Task: estimate the ML-PBE0 result for Ca24CuSr7O32 (Fmmm, #69).
Answer: estimated band-gap energy 4.00 eV